formula, space group, method, vibrational free energy at 100 K [meV per atom]
BeIn2GeN4, I-42m, ML-r2SCAN meta-GGA, 77
Cs2Ge2S5, C2/c, ML-r2SCAN+rVV10, 27
Pd₄S (tetrapalladium sulfide), P4̄2₁c, ML-r2SCAN meta-GGA, 22
TlOs2O6, P-31m, ML-r2SCAN+U, 61
GeTaO₄, P2₁/c, ML-r2SCAN meta-GGA, 68
AlVO₄ (aluminum vanadate), I4̄, ML-r2SCAN meta-GGA, 81
Rb₂Cu₂Ge₃Te₂Ru₂, C222₁, ML-r2SCAN+rVV10, 19
Sr₆Y₂Al₄O₁₅, P2/c, ML-r2SCAN meta-GGA, 62